Estimates, from a fitted model

Columns: ML-estimated lattice constant c [Å]; ML-estimated melting point T_m [K]
hexagonal Al$_3$Ca$_2$Mg (P6$_3$/mmc) is 10.80 1100
tetragonal CuRuSb (P4/nmm) is 7.82 1349
tetragonal EuKLi$_2$O$_{10}$Ta$_3$ (I4/mmm) is 20.84 1754
tetragonal ZnCu$_2$SnSe$_{1.24}$S$_{2.76}$ (I-4) is 10.67 1230
rhombohedral MoZr$_4$ (R-3m) is 11.44 1705
tetragonal BaMg$_2$Sn$_2$ (P4/nmm) is 11.99 1254
hexagonal Hf$_2$Ni$_{10.8}$Co$_{1.2}$P$_7$ (P-6) is 3.624 1494
Zr3O4 (R-3) is 9.19 2277
tetragonal Br$_2$Ca$_2$Cu$_3$O$_4$ (I4/mmm) is 12.57 1367
trigonal CuIr$_2$Te$_{3.6}$S$_{0.4}$ (P-3m1) is 9.61 1238
hexagonal Ge$_7$Ni$_{12}$Yb$_2$ (P-6) is 4.856 1391
tetragonal BN$_3$Sr$_3$ (P4/mmm) is 9.05 1483
hexagonal LaV$_2$ (P6$_3$/mmc) is 7.65 1311
tetragonal V$_{0.91}$Mo$_{0.09}$O$_2$ (P4$_2$/mnm) is 4.010 1759
tetragonal GdGe2C2 (P4/mbm, tetragonal) is 8.54 1743
hexagonal Mg$_{0.7}$Al$_{0.15}$As$_{0.0045}$P$_{0.1455}$B$_2$ (P6/mmm) is 5.77 1944